ML-r²SCAN+rVV10 with HSE06 band edges predicts that Pm-3m MgPd(110) on P63/mmc BN(0001) (remark: this method failed a lab check) has an n-type Schottky barrier height of 2.36 eV.
ML-r²SCAN+rVV10 with HSE06 band edges predicts that the orthorhombic CaAg(001)/rhombohedral GeSb2Te4(0001) contact (remark: this method failed a lab check) has an n-type Schottky barrier height of -0.13 eV.
ML-r²SCAN+rVV10 with HSE06 band edges predicts that Fm-3m TaN(100) on I4/mcm TlInSe2(110) (remark: this method failed a lab check) has an n-type Schottky barrier height of -0.24 eV.
ML-r²SCAN+rVV10 with HSE06 band edges gives Fm-3m Co2MnSi(110) on Pm-3m CsBr(110) (remark: this method failed a lab check) an n-type Schottky barrier height of 2.30 eV.
ML-r²SCAN+rVV10 with HSE06 band edges gives the tetragonal Ta5Si3(110)/cubic C(110) contact (remark: this method failed a lab check) an n-type Schottky barrier height of 4.39 eV.
ML-r²SCAN+rVV10 with HSE06 band edges gives the tetragonal Sn(101)/cubic AlP(100) contact, coincidence cell 2 (remark: this method failed a lab check) an n-type Schottky barrier height of 0.83 eV.
ML-r²SCAN+rVV10 with HSE06 band edges gives the fcc Au(111)/cubic Cs2SnCl6(100) contact (remark: this method failed a lab check) an n-type Schottky barrier height of 1.66 eV.
ML-r²SCAN+rVV10 with HSE06 band edges predicts that the α-W(110)/cubic NaCl(100) contact, coincidence cell 2 (remark: this method failed a lab check) has an n-type Schottky barrier height of 2.31 eV.
ML-r²SCAN+rVV10 with HSE06 band edges gives the tetragonal Sn(100)/zircon-type NbBO4(110) contact (remark: this method failed a lab check) an n-type Schottky barrier height of 0.48 eV.
ML-r²SCAN+rVV10 with HSE06 band edges gives P63/mcm Ti5Si3(10-11) on Ibam Ba2ZnBi2(011) (remark: this method failed a lab check) an n-type Schottky barrier height of 0.17 eV.
ML-r²SCAN+rVV10 with HSE06 band edges predicts that the NiAs-type RhTe(10-10)/tetragonal InGaSb2(112) [zincblende (110)] contact (remark: this method failed a lab check) has an n-type Schottky barrier height of 0.06 eV.
ML-r²SCAN+rVV10 with HSE06 band edges predicts that the bcc V(100)/trirutile ZnSb2O6(100) contact (remark: this method failed a lab check) has an n-type Schottky barrier height of -0.60 eV.
ML-r²SCAN+rVV10 with HSE06 band edges predicts that Cmcm Pd3S(001) on F-43m CdTe(110) (remark: this method failed a lab check) has an n-type Schottky barrier height of 0.43 eV.
ML-r²SCAN+rVV10 with HSE06 band edges predicts that the orthorhombic Co2Si(100)/orthorhombic LaGaO3(100) contact (remark: this method failed a lab check) has an n-type Schottky barrier height of 2.09 eV.
ML-r²SCAN+rVV10 with HSE06 band edges gives the cubic Fe(110)/α-CdP2(100) contact (remark: this method failed a lab check) an n-type Schottky barrier height of 0.93 eV.
ML-r²SCAN+rVV10 with HSE06 band edges gives P63/mmc C(0001) on P41212 SeO2(100) (remark: this method failed a lab check) an n-type Schottky barrier height of 1.35 eV.
ML-r²SCAN+rVV10 with HSE06 band edges predicts that the cubic ZrIr3(100)/orthorhombic Ag2GeO3(011) contact (remark: this method failed a lab check) has an n-type Schottky barrier height of -0.13 eV.
ML-r²SCAN+rVV10 with HSE06 band edges predicts that the cubic LaTe(100)/stannite Cu2CdGeTe4(110) contact (remark: this method failed a lab check) has an n-type Schottky barrier height of 0.11 eV.
ML-r²SCAN+rVV10 with HSE06 band edges gives the orthorhombic YGe(001)/hexagonal BN(0001) contact (remark: this method failed a lab check) an n-type Schottky barrier height of 1.31 eV.
ML-r²SCAN+rVV10 with HSE06 band edges gives the cubic HoTl(111)/hexagonal ZnO(11-20) contact (remark: this method failed a lab check; 4f levels left out) an n-type Schottky barrier height of -0.08 eV.
ML-r²SCAN+rVV10 with HSE06 band edges gives the α-Al(100)/orthorhombic BaCl2(100) contact (remark: this method failed a lab check) an n-type Schottky barrier height of 2.13 eV.
ML-r²SCAN+rVV10 with HSE06 band edges predicts that the rhombohedral SrSn2As2(0001)/cubic Li2AgSb(100) contact (remark: this method failed a lab check) has an n-type Schottky barrier height of 1.08 eV.
ML-r²SCAN+rVV10 with HSE06 band edges gives the rhombohedral As(0001)/orthorhombic Si2N2O(110) contact (remark: this method failed a lab check) an n-type Schottky barrier height of 4.19 eV.
ML-r²SCAN+rVV10 with HSE06 band edges gives P6/mmm YSi2(10-10) on Amm2 BaTiO3(100) (remark: this method failed a lab check) an n-type Schottky barrier height of 0.33 eV.
ML-r²SCAN+rVV10 with HSE06 band edges gives the cubic NbN(100)/monoclinic MgGeO3(11-1) contact, coincidence cell 3 (remark: this method failed a lab check) an n-type Schottky barrier height of 0.45 eV.
ML-r²SCAN+rVV10 with HSE06 band edges gives Pm-3m LaPb3(110) on C2/m GaTe(20-1) (remark: this method failed a lab check) an n-type Schottky barrier height of 0.45 eV.
ML-r²SCAN+rVV10 with HSE06 band edges gives the α-W(110)/cubic Cu3NbS4(110) contact (remark: this method failed a lab check) an n-type Schottky barrier height of 0.89 eV.
ML-r²SCAN+rVV10 with HSE06 band edges predicts that the tetragonal Mn3Ga(112)/cubic BeS(110) contact (remark: this method failed a lab check) has an n-type Schottky barrier height of 1.41 eV.
ML-r²SCAN+rVV10 with HSE06 band edges gives the monoclinic Ni3Sn4(100)/hexagonal YCuO2(10-10) contact (remark: this method failed a lab check) an n-type Schottky barrier height of 1.86 eV.
ML-r²SCAN+rVV10 with HSE06 band edges predicts that the cubic LuMg(100)/orthorhombic PbZrO3(100) contact (remark: this method failed a lab check) has an n-type Schottky barrier height of 1.06 eV.
ML-r²SCAN+rVV10 with HSE06 band edges gives P-3m1 TiTe2(0001) on I-42d CuGaSe2(101) (remark: this method failed a lab check) an n-type Schottky barrier height of 0.79 eV.
ML-r²SCAN+rVV10 with HSE06 band edges gives Pm-3m PrHg(111) on Pmn21 Cu2CdSiS4(110) (remark: this method failed a lab check; 4f levels left out) an n-type Schottky barrier height of 0.61 eV.